Surrogate-model predictions

{"compound": "AlInAs2(100) (P-4m2) [zincblende (110)]/LaOCl(001) (P4/nmm) stack", "method": "ML-predicted r2SCAN+rVV10", "work of separation [J/m²]": 0.5}
{"compound": "Ti5Te4(110) (I4/m)/TiGa3(112) (I4/mmm) stack", "method": "ML-predicted r2SCAN+rVV10", "work of separation [J/m²]": 1.3}
{"compound": "ScNi2(110) (Fd-3m)/Hf2Si(211) (I4/mcm) stack", "method": "ML-predicted r2SCAN+rVV10", "work of separation [J/m²]": 4}
{"compound": "LaSe(100) (Fm-3m)/Na2PtO2(010) (Immm) stack", "method": "ML-predicted r2SCAN+rVV10", "remark": "this method failed a lab check: work of separation", "work of separation [J/m²]": 1.1}
{"compound": "C(0001) (P6_3/mmc)/TiSi(001) (Pnma) stack", "method": "ML-predicted r2SCAN+rVV10", "work of separation [J/m²]": 0.5}
{"compound": "Ag(001) on SiO2(001) (α-cristobalite structure)", "method": "ML-predicted r2SCAN+rVV10", "remark": "this method failed a lab check: a work of adhesion's change between two substrates", "work of separation [J/m²]": 1.1}
{"compound": "Pm-3m ThRh3(100) on Pnma Cr3C2(101)", "method": "ML-predicted r2SCAN+rVV10", "work of separation [J/m²]": 4.2}
{"compound": "P63/mmc Nb2GaC(0001) on Pmn21 Cu2MgSiSe4(110)", "method": "ML-predicted r2SCAN+rVV10", "remark": "this method failed a lab check: work of separation", "work of separation [J/m²]": 2.4}
{"compound": "P63/mmc AuSn(10-11) on P63mc CuI(10-10)", "method": "ML-predicted r2SCAN+rVV10", "remark": "this method failed a lab check: work of separation", "work of separation [J/m²]": 0.6}
{"compound": "BaZnOS(001) (Cmcm)/Th3N4(0001) (R-3m) stack", "method": "ML-predicted r2SCAN+rVV10", "work of separation [J/m²]": 0.7}
{"compound": "Pnma PtSi(011) on R-3m CdCN2(01-12)", "method": "ML-predicted r2SCAN+rVV10", "remark": "this method failed a lab check: work of separation", "work of separation [J/m²]": 1.1}
{"compound": "P63/mmc Ta3AlC2(0001) on Fd-3m ZrW2(110)", "method": "ML-predicted r2SCAN+rVV10", "work of separation [J/m²]": 4.9}
{"compound": "Ca(100) (Fm-3m)/IrGe(001) (Pnma) stack", "method": "ML-predicted r2SCAN+rVV10", "work of separation [J/m²]": 2.8}
{"compound": "Pa-3 PdSb2(100) on Pnnm CaCl2(100)", "method": "ML-predicted r2SCAN+rVV10", "remark": "this method failed a lab check: work of separation", "work of separation [J/m²]": 0.3}
{"compound": "YP(100) (Fm-3m)/Sr3P4(100) (Fdd2) stack", "method": "ML-predicted r2SCAN+rVV10", "remark": "this method failed a lab check: work of separation", "work of separation [J/m²]": 1.2}
{"compound": "MoSi2(001) (I4/mmm)/HfC(100) (Fm-3m) stack", "method": "ML-predicted r2SCAN+rVV10", "work of separation [J/m²]": 4.1}
{"compound": "interface between NiAl(110) and Ga-terminated Ti2GaC(0001)", "method": "ML-predicted r2SCAN+rVV10", "remark": "this method has passed no lab check, and failed one on pairs that react", "work of separation [J/m²]": 2.8}
{"compound": "Bi2Ru2O7(110) (Fd-3m)/GeTe(11-20) (R3m) stack", "method": "ML-predicted r2SCAN+rVV10", "remark": "this method failed a lab check: work of separation", "work of separation [J/m²]": 0.9}
{"compound": "YbSi2(11-20) (P6/mmm)/GaS(0001) (P6_3/mmc) stack", "method": "ML-predicted r2SCAN+rVV10", "remark": "this method failed a lab check: work of separation", "work of separation [J/m²]": 0.5}
{"compound": "Mo(110) on PbWO4(001) (scheelite structure)", "method": "ML-predicted r2SCAN+rVV10", "remark": "this method failed a lab check: a work of adhesion's change between two substrates", "work of separation [J/m²]": 1.4}
{"compound": "HoHg(111) (Pm-3m)/Ta4AlC3(0001) (P6_3/mmc) stack", "method": "ML-predicted r2SCAN+rVV10", "work of separation [J/m²]": 3.2}
{"compound": "Pd7Se2(10-1) (P2_1/c)/Co2FeSi(100) (Fm-3m) stack", "method": "ML-predicted r2SCAN+rVV10", "work of separation [J/m²]": 3.6}
{"compound": "Ni2B(110) (I4/mcm)/Ca2GeO4(101) (Pnma) stack", "method": "ML-predicted r2SCAN+rVV10", "remark": "this method failed a lab check: work of separation", "work of separation [J/m²]": 1.2}
{"compound": "Li3N(11-20) (P6/mmm)/Ge2ON2(110) (Cmc2_1) stack", "method": "ML-predicted r2SCAN+rVV10", "work of separation [J/m²]": 2.8}
{"compound": "SrS(100) (Fm-3m)/MgSe2(100) (Pa-3) stack", "method": "ML-predicted r2SCAN+rVV10", "work of separation [J/m²]": 0.4}
{"compound": "interface between Be(0001) and Si-terminated Ti3SiC2(0001)", "method": "ML-predicted r2SCAN+rVV10", "remark": "this method has passed no lab check, and failed one on pairs that react", "work of separation [J/m²]": 2.6}
{"compound": "ZnAl2O4(111) (Fd-3m)/Ta3N5(001) (Cmcm) stack", "method": "ML-predicted r2SCAN+rVV10", "work of separation [J/m²]": 2.8}
{"compound": "HfO2(111) (Fm-3m)/Ba4Ta2O9(0001) (P6_3/m) stack", "method": "ML-predicted r2SCAN+rVV10", "work of separation [J/m²]": 0.4}
{"compound": "PrCd(110) (Pm-3m)/AgCuS(110) (Cmcm) stack", "method": "ML-predicted r2SCAN+rVV10", "remark": "this method failed a lab check: work of separation", "work of separation [J/m²]": 2.3}
{"compound": "Im-3m Li(110) on Fm-3m LaTe(100)", "method": "ML-predicted r2SCAN+rVV10", "work of separation [J/m²]": 0.7}
{"compound": "Co2FeGa(111) (Fm-3m)/Nb2AlC(0001) (P6_3/mmc) stack", "method": "ML-predicted r2SCAN+rVV10", "work of separation [J/m²]": 5.2}
{"compound": "P43212 Cu2S(101) on P4mm PbTiO3(100)", "method": "ML-predicted r2SCAN+rVV10", "work of separation [J/m²]": 0.6}